Properties predicted by machine learning for materials that may not exist

- strontium platinum iridium oxide (SrPtIrO6) (space group P312, #149): ML-r²SCAN and HSE06 max. thickness-mode k² 0.16 %
- calcium tungsten oxide (Ca2WO5) (space group C2, #5): ML-DFT (r2SCAN) max. thickness-mode k² 9.84 %
- calcium iron iridium oxide (CaFeIrO6) (space group P312, #149): ML-r²SCAN+U and PBEsol+U max. thickness-mode k² 0.22 %
- SnGe7S8 (space group P3m1): ML-r²SCAN+rVV10 and r²SCAN max. thickness-mode k² 8.19 %